# ML estimates for known or invented materials

the tetragonal Sr4P2O (110)/chalcopyrite CuBS2 (101) interface was studied in ML-r²SCAN+rVV10 (remark: this method failed a lab check), where its work of separation equals 1.2 J/m².

a-HfO2 covered by BiPb was studied in ML-r2SCAN (remark: a learned potential made the glass; this method failed a lab check), where its effective work function equals 4.2 eV.

Within ML-r²SCAN, quasi-harmonic to first order, CeMgZr3N6 (P21/m) is found to have a mean linear thermal expansion at 300 K by r2SCAN of 9 10⁻⁶/K.

Within ML-r2SCAN, Mg2CdF6 (P42/mnm) (remark: without LO-TO splitting) is found to have a highest zone-center phonon of 548 cm⁻¹.

an Ir (111) contact to 1L-α-In2Se3 (octahedral In down) was studied in ML-r²SCAN+rVV10, where its unrelaxed work of separation equals 1.6 J/m².

amorphous SiO2/HfO2 with an oxide layer of 75% Ag and 25% Cs was studied in ML-r2SCAN (remark: a learned potential made the glass; this method failed a lab check; the HfO2 is largely crystalline), where its threshold shift equals -1.35 V.

Within ML-r²SCAN+rVV10, Co(0001) on VC(110) (rock salt structure) (remark: this method failed a lab check) is found to have a work of separation of 4.7 J/m².

Within ML-r2SCAN, LiZn2InO4(101) (I-42m) is found to have an ionization energy of 5.9 eV.

melt-quenched amorphous C57B26N17 (ρ = 2.857 g/cm³) was studied in ML-r²SCAN+rVV10 (remark: a learned potential made the glass), where its Young's modulus equals 477 GPa.

Na12In3O4 (Im-3) was studied in ML-r²SCAN+rVV10, where its plasma frequency equals 2.3 eV.

Within ML-HSE06, B2MnTiO6 (R3) is found to have a predicted band gap of 3.3 eV.

Cs2Ga3Te2AuSe4 (R-3m) was studied in ML-HSE06, where its predicted band gap equals 1.7 eV.

K6NiBr8 (Fm-3m) was studied in ML-r²SCAN+U+rVV10, where its hole mass equals 9 m_e.

Within ML-DD-RSH-CAM, a H interstitial defect (H(i)) in Sb2Te2S (R-3m) (remark: further charges may be stable) is found to have a transition level above valence band (+1/0) of 0.4 eV.

P63/mmc TaS2(0001) on R3m GeTe(11-20) was studied in ML-r²SCAN+rVV10 with HSE06 band edges (remark: this method failed a lab check), where its electron barrier equals 0.8 eV.

BaLaMgRuO6 (F-43m) was studied in ML-r2SCAN, where its electron effective mass equals 1.6 electron masses.